crystal & space group & functional & wavelength (dip in reflectance) [nm] \\
\hline
BaSnCa6 & R32 & ML-r2SCAN meta-GGA & 467 \\
ZrRuGa & P-62m & ML-r2SCAN meta-GGA & 628 \\
CuHfTaTe5 & No. 36 & ML-r²SCAN+rVV10 & 470 \\
Y4AuAsSe2 & No. 10 & ML-r²SCAN+rVV10 & 559 \\
SrEuMnO4 & I4mm & ML-r²SCAN+U & 572 \\
Ca8La3Ga6Pt2Rh10 & No. 191 & ML-r2SCAN meta-GGA & 505 \\
Fe3NiSi3 & No. 12 & ML-r2SCAN meta-GGA & 493 \\
Ti3Mo3GeSn2 & P-62m & ML-r2SCAN meta-GGA & 469 \\
Sr2CaBe3Si2Ge & P-6 & ML-r²SCAN+rVV10 & 461 \\
Tc2CuIn8 & No. 123 & ML-r2SCAN meta-GGA & 561 \\
Hf4InAlB2 & No. 7 & ML-r2SCAN meta-GGA & 502 \\
Sr2Pd4ZnSn3 & P-4m2 & ML-r2SCAN meta-GGA & 433 \\
Sc5HfAl6 & No. 71 & ML-r2SCAN meta-GGA & 449 \\
Ba2Pt4Ge3Bi & No. 115 & ML-r2SCAN meta-GGA & 427 \\
strontium digallide & No. 191 & ML-r2SCAN meta-GGA & 498 \\
Y4Ni3Ge8 & No. 25 & ML-r2SCAN meta-GGA & 526 \\